According to ML-DFT (r2SCAN), YRu2As2 in I4/mmm has an interband ε2 (3 eV) of 11.7.
According to ML-DFT (r2SCAN), YMgIr2Zn2 in Imm2 has an interband ε2 (3 eV) of 12.6.